Estimates from a network trained on simulations for materials that may not exist (not calculations):

When the (0 1 1) face of monoclinic PtWSe3 (platinum tungsten selenide) [P2_1, #4] is calculated with ML-r2SCAN+rVV10, the electron work function is 5.15 eV.

We ran ML-RPBE on the (100) surface of Y3ScSe4 [Cmmm] and found that its RPBE Ead(OH) is -1.50 eV.

When a H interstitial in monoclinic Mg4Ta2O9 (magnesium tantalum oxide) [P2_1/c, #14] is calculated with ML-DD-RSH-CAM (remark: further charges may be stable), the (0/−1) acceptor level above the valence band is 6.33 eV.

When hexagonal MgAs2O6 [P6_3/mcm, #193] is calculated with ML-DFT-r2SCAN, the static relative permittivity is 9.7.

We ran ML-DFT-r2SCAN on monoclinic ZnMoSN2 [Cc, #9] and found that its effective mass of electrons is 0.68 m_e.

When YWN2 [Imm2] is calculated with ML-DFT-r2SCAN, the estimated energy gap is 0.00 eV.

We ran ML-r2SCAN with HSE06's shift on glassy silicon tantalum zirconium oxide (Ta/(Si+Ta+Zr) = 0.27, Zr/(Si+Ta+Zr) = 0.17) (remark: a learned potential made the glass; this method failed a lab check) and found that its estimated Tauc-plot optical bandgap is 5.27 eV.

When cubic TaTi6VN8 (tantalum titanium vanadium nitride) [Pm-3m, #221] is calculated with ML-DFT-r2SCAN, the direction-averaged coefficient of linear thermal expansion (CLTE) at 300 K is 7.2 10⁻⁶/K.

When a Hf3Rh5/CdZnTe2(110) Schottky contact is calculated with ML-r2SCAN with HSE06 band edges (remark: this method failed a lab check), the Schottky barrier to the conduction band is 0.45 eV.

We ran ML-r2SCAN+rVV10 with HSE06 band edges on the Bi(0001)/HfSe2 monolayer contact (remark: this method failed a lab check) and found that its Schottky barrier to the conduction band is 0.19 eV.

When tetragonal SiGe7Te4S3O21 [P4/nbm, #125] is calculated with ML-r2SCAN+U, the formation enthalpy is -1.55 eV/atom.

We ran ML-DFT-r2SCAN on the (100) surface of K2PtSi5S12 [C2/m] and found that its valence band maximum below the vacuum level is 4.98 eV.